Calculated results with some random noise added

Task: estimate the approximate HSE result for a lanthanum-site vacancy adjacent to magnesium substituting for aluminum (VLa–MgAl) in rhombohedral LaAlO3.
Answer: binding energy (positive if they attract) (Mg_Al(-1) + v_La(-3) → Mg_Al–v_La(-4)) -0.1 eV

Task: estimate the approximate HSE result for tin substituting for gallium adjacent to indium substituting for gallium (SnGa–InGa) in GaN.
Answer: binding energy (positive if they attract) (between neutral defects) -0.19 eV

Task: estimate the approximate HSE result for Zr on Al's site next to a vacancy of N in wurtzite AlN [P63mc].
Answer: binding energy (positive if they attract) (Fermi level at the conduction band's bottom) 2.96 eV

Task: estimate the approximate HSE result for indium-vacancy-assisted migration of indium-site boron in bixbyite In2O3 [Ia-3] (q=-3).
Answer: migration barrier (in all three dimensions) 1.59 eV